formula; symmetry; system; functional; remark; result
Na2S; Pmna; Bi on S's site; ML-r2SCAN with HSE06 band edges; further charges may be stable; transition level above valence band (+1/0) 1.08 eV
Fe-P-B glass (19 at.% P and 6 at.% B, balance Fe); -; -; ML-r2SCAN; a learned potential made the glass; formation energy -0.10 eV/atom